## GdGe₈Ga₂ (C2/m, monoclinic)
ML-r2SCAN meta-GGA results
lowest of the three principal unscreened plasma energies: 1.53 eV

## Sc4InP2Te (P2/m)
ML-r2SCAN meta-GGA results
lowest of the three principal unscreened plasma energies: 2.11 eV

## Y₆Ge₂SbPt₃ (C2/m, monoclinic)
ML-r2SCAN+rVV10 results
lowest of the three principal unscreened plasma energies: 2.03 eV

## Dy4Ga6Ni3Ge2Pt (P3m1)
ML-r2SCAN meta-GGA results
lowest of the three principal unscreened plasma energies: 2.33 eV

## Ag₆IrZn₅ (Cmmm, orthorhombic)
ML-r2SCAN meta-GGA results
lowest of the three principal unscreened plasma energies: 4.91 eV

## Ca3Mg8In4 (P63mc)
ML-r2SCAN meta-GGA results
lowest of the three principal unscreened plasma energies: 2.53 eV

## CuMg₂Zn₃C₈ (R3m, rhombohedral)
ML-r2SCAN+U results
lowest of the three principal unscreened plasma energies: 1.31 eV

## ordered Ba₀.₅Ca₀.₅Zn₅ (Pmmm, orthorhombic)
ML-r2SCAN meta-GGA results
lowest of the three principal unscreened plasma energies: 4.53 eV